These calculated values have been blurred a little, so none is exact

SiGe, Br_i(-1), ordered zinc-blende by approximate HSE06 => migration barrier (in all three dimensions) 1.21 eV